To the reader: each result here is what a machine-learned model estimates the named functional would give, not a calculation or measurement. Some random noise has been added.

The binding energy (positive if they attract) (between neutral defects) that ML-predicted HSE06 assigns to the complex formed by Cu incorporated on the Sn sublattice and the Zr interstitial in tetragonal SnO is about 2.6 eV.
Modelling a vacancy of Al next to interstitial Hf in zinc-blende AlAs (F-43m) with ML-predicted HSE06, one finds that the association energy for neutral defects (energy cost of separating the pair) is about 5.3 eV.
With ML-predicted HSE06, the E_b for neutral pair from neutral constituents (positive means attraction) for the Li(i)–Cd(Ge) complex in rutile germanium dioxide is 3.6 eV.
Using ML-predicted HSE06, we find that the complex binding energy (positive = bound) for neutral pair from neutral constituents for Si on O's site next to interstitial Fe in monoclinic HfO2 (P21/c) is 2.8 eV.
In ML-predicted HSE06, the association energy (neutral pair from neutral constituents, positive means attraction) associated with the (Si_Te–Co_i) defect complex in CdTe is 2.4 eV.
Within the ML-predicted HSE06 approximation, the binding energy (positive if they attract) (between neutral defects) for F on As's site next to interstitial Ni in zinc-blende AlAs (F-43m) takes the value 1.7 eV.
